# Learned estimates of DFT results (not first-principles results)

According to ML-r2SCAN+U and HSE06, NiO2Rb2 in No. 139 has an infrared intensity IIR of the strongest IR-active phonon of 806 km/mol.
At the ML-r2SCAN level, Ga2OSc4 in No. 139 shows an interband ε2 at 1 eV of 35.
According to ML-r2SCAN, PtTe4Zn5 in No. 123 has an intensity reflection coefficient at 650 nm of 37 %.
At the ML-r2SCAN level, YMgAu in I4mm shows a minimum unscreened ħω_p over polarizations of 4.4 eV.
At the ML-r2SCAN+U level, Cs2O6PtSb in No. 146 (at 300 K) shows a median lifetime of the phonons responsible for heat conduction of 10 ps.
At the ML-r2SCAN level, SbSeZr in No. 71 shows a width of the hyperbolic region of 0.10 eV.
According to ML-r2SCAN+rVV10 shifted to the HSE06 gap, Sr9Y2O12 in Cmmm has a long-wavelength refractive-index anisotropy of 0.0024.
At the ML-r2SCAN level, CaO8PbV2 in No. 119 shows an effective mass of holes in the c direction of 6 mₑ.
According to ML-r2SCAN+rVV10, Ba3Ra4Sr3Mg2Te12 in C2/m (at 300 K) has a coherence contribution to lattice thermal conductivity in percent of 13.
At the ML-HSE06 level, Rb2Te2Zn in No. 72 shows a predicted Eg (with SOC) of 2.8 eV.
At the ML-r2SCAN level, GeS4TlYb in No. 4 shows a stiffness coefficient c66 of 16 GPa.
At the ML-r2SCAN+U level, Dy2NiO6Pt in No. 14 shows a stiffness coefficient c66 of 90 GPa.